Y$_3$Ge$_6$Sn$_5$ (Immm), neutral germanium-site vacancy, germanium-rich environment
functional: ML-r²SCAN
energy of formation: 0.25 eV

Y$_2$CoMo$_{18}$O$_{44}$ (yttrium cobalt molybdenum oxide) (P$\bar{4}$m2), neutral oxygen-site vacancy, oxygen-rich environment
functional: ML-r²SCAN
energy of formation: 4.33 eV

Zr$_8$Sc$_3$I$_2$NO$_3$ (C2/m), neutral oxygen-site vacancy, oxygen-rich environment
functional: ML-r²SCAN
energy of formation: 5.96 eV

Cs12LiAg5BiAl5Te24 (F222), neutral Ag vacancy, Ag-rich
functional: ML-r²SCAN
energy of formation: 0.99 eV

AlGeSe (R-3m), neutral Se vacancy, Se-rich
functional: ML-r2SCAN+rVV10
energy of formation: 4.11 eV

Mn2Ni5Te (I4/mmm), neutral Ni vacancy, Ni-rich
functional: ML-r²SCAN
energy of formation: 0.82 eV

Ba$_2$AlSbO$_6$ (Fm$\bar{3}$m), neutral antimony-site vacancy, antimony-rich environment
functional: ML-r²SCAN
energy of formation: 10.77 eV

YFe$_2$Si (yttrium iron silicide) (Pnma), neutral silicon-site vacancy, silicon-rich environment
functional: ML-r²SCAN
energy of formation: 3.13 eV

Cu2B2OS3 (C2), neutral S vacancy, S-rich
functional: ML-r2SCAN+rVV10
energy of formation: 2.97 eV

Ni$_2$Pt$_4$SnP$_5$ (nickel platinum tin phosphide) (Pmc2$_1$), neutral tin-site vacancy, tin-rich environment
functional: ML-r²SCAN
energy of formation: 1.35 eV

BaCaPd (Pmma), neutral Ba vacancy, Ba-rich
functional: ML-r²SCAN
energy of formation: 1.62 eV

Fe$_6$CoGe (iron cobalt germanide) (I4/mmm), neutral iron-site vacancy, iron-rich environment
functional: ML-r²SCAN
energy of formation: 1.32 eV

Mg$_4$P$_6$ON$_{12}$ (I$\bar{4}$3m), neutral magnesium-site vacancy, magnesium-rich environment
functional: ML-r²SCAN
energy of formation: 7.77 eV

Mg$_3$Cr$_3$Ga$_3$CoO$_{14}$ (P2/c), neutral oxygen-site vacancy, oxygen-rich environment
functional: ML-r²SCAN
energy of formation: 3.99 eV

AuGaSiO5 (P21/m), neutral O vacancy, O-rich
functional: ML-r²SCAN
energy of formation: 2.51 eV

Ba$_4$LaAsTe$_4$ (I4/m), neutral tellurium-site vacancy, tellurium-rich environment
functional: ML-r2SCAN+rVV10
energy of formation: 4.33 eV

K$_3$Si(NO$_3$)F$_6$ (P6$_3$/mmc), neutral nitrogen-site vacancy, nitrogen-rich environment
functional: ML-r²SCAN
energy of formation: 4.13 eV

Cu$_2$CdGeTe$_2$S$_2$ (Fmm2), neutral sulfur-site vacancy, sulfur-rich environment
functional: ML-r²SCAN
energy of formation: 2.08 eV

Th$_2$Zr$_6$TaNi$_6$Ir$_5$ (P$\bar{3}$m1), neutral iridium-site vacancy, iridium-rich environment
functional: ML-r²SCAN
energy of formation: 2.87 eV

SrBiFeTiO$_6$ (P2$_1$), neutral oxygen-site vacancy, oxygen-rich environment
functional: ML-r²SCAN
energy of formation: 3.99 eV

Nb2S3 (P21/m), neutral S vacancy, S-rich
functional: ML-r²SCAN
energy of formation: 3.20 eV

CaZnSiO4 (Cm), neutral Si vacancy, Si-rich
functional: ML-r²SCAN
energy of formation: 12.99 eV

vanadium metal (Im$\bar{3}$m), neutral vacancy, vanadium-rich environment
functional: ML-r²SCAN
energy of formation: 2.66 eV

TiNiPtAl intermetallic (Cm), neutral titanium-site vacancy, titanium-rich environment
functional: ML-r²SCAN
energy of formation: 2.26 eV